Approximate values: calculated results with some random noise added.

For magnesium occupying the silicon site at the interface of GaP grown on (001)-oriented silicon (1.69·10¹⁴ at./cm²), we find the approximate DFT-HSE06 E_seg (from bulk Si) to be -1.52 eV.
Note on O replacing N at the interface between In0.25Ga0.75N and the GaN(0001) substrate (2.85·10¹⁴ at./cm²): bulk-to-interface segregation energy ΔE_seg (In0.25Ga0.75N bulk reference) with approximate DFT-r2SCAN is 0.00 eV.
What does approximate DFT-HSE06 give for the bulk-to-interface segregation energy ΔE_seg (Al0.25Ga0.75As bulk reference) of iron sitting on aluminum or gallium sites where the Al0.25Ga0.75As layer meets the underlying GaAs(001) (1.56·10¹⁴ at./cm²)? about 0.04 eV.
If approximate DFT-HSE06 is used for Se_Ge or Se_Si at the Ge/Si0.25Ge0.75(001) heterointerface (1.59·10¹⁴ at./cm²) (remark: the alloy is an ordered stand-in), the resulting E_seg (from bulk Ge) is -0.07 eV.
